These calculated values have been blurred a little, so none is exact

alpha-Al<sub>2</sub>O<sub>3</sub> (space group R-3c), hydrogen–carbon defect pair (H<sub>i</sub>–C<sub>O</sub>)
functional: approximate HSE06 hybrid DFT
remark: the host may rearrange around C_O–H_i(-3)
transition level above valence band (-1/-3): 7.6 eV